According to ML-r2SCAN, Ba4O3I2 (C2/m, #12) (at T = 300 K) has a median lifetime of the phonons responsible for heat conduction of 6.1 ps.